compound	theory	remark	static dielectric constant ε_0
a-In0.46Al0.38Ga0.1Zn0.06O1.47	ML-r2SCAN meta-GGA	a learned potential made the glass	12.5
a-Nb20O9Ti71 (density 2.441 g/cm³)	ML-r2SCAN meta-GGA	a learned potential made the glass	17.0